Values estimated by a neural network for known or invented materials (not calculations)

Formula	Space group	Theory	Remark	Result
amorphous In79Mo9Zn7Ge5 oxide	-	ML-r²SCAN+rVV10	a learned potential made the glass	mean bond length 2.115 Å
KMn2TiCl6 (potassium manganese titanium chloride)	P-1, #2	ML-r²SCAN+U+rVV10 shifted to the HSE06 gap	-	efficiency of an ideal solar cell 0.5 μm thick by direct absorption 1.5 %
Rb2Sr2CaLaPt2	Pmmn	ML-DFT-r2SCAN	-	reflectance (dip in reflectance) 24.7 %
Pt6AgGe (platinum silver germanide)	P4/mmm, #123	ML-DFT-r2SCAN	-	interband ε2 (2 eV) 30.2
Mg2AgAu2Ga2 intermetallic	C2/m, #12	ML-DFT-r2SCAN	-	resistivity times mean free path along worst axis 16.0 ×10⁻¹⁶ Ω m²
Ba3Y4O9	R-3m	ML-DFT-r2SCAN	-	highest phonon frequency 669 cm-1
KRbHf2Ag2Se6	Cm	ML-DFT-HSE06	-	predicted least direct gap with spin-orbit coupling 1.68 eV
Rb2VTe3 (rubidium vanadium telluride)	P2, #3	ML-r²SCAN+rVV10 shifted to the HSE06 gap	-	refractive index at long wavelengths 2.57
Mn2Al22SnPd8 intermetallic	Immm, #71	ML-DFT-r2SCAN	-	vibrational free energy (100 K) 38.8 meV/atom
Nb4PtSnS2 (niobium platinum tin sulfide)	P-6m2, #187	ML-DFT-r2SCAN	-	rms Fermi velocity 3.54 ×10⁵ m/s
Cr3RhS6 (chromium rhodium sulfide)	R-3, #148	ML-r²SCAN+rVV10 and r²SCAN	-	highest polar longitudinal frequency 392 cm-1
Na6AlP2RhS3O8	P-1	ML-DFT-r2SCAN	-	predicted least direct gap 2.11 eV